Approximate values from a learned model for real and hypothetical materials

Formula & Space group & System & Functional & Em [eV] \\
\hline
CsLiCdBr4 & Imma & Li migration by the interstitial mechanism, charge: 1, path: the easiest & ML-r2SCAN+rVV10 on a learned potential's paths & 0.14 \\
hexagonal perovskite Ba5Nb4O15 & - & vacancy-mediated Ba self-diffusion, ion charge: 2, path: the easiest & ML-HSE06 on a learned potential's paths & 0.96 \\
O3 Sc2 & Ia-3 & vacancy-mediated O self-diffusion, ion charge: -2, path: the easiest & ML-HSE06 on a learned potential's paths & 0.93 \\
Ga2 Mg3 Rh1 Y3 & P-62m & Rh_i diffusion, path: the easiest & ML-r2SCAN on a learned potential's paths & 0.82 \\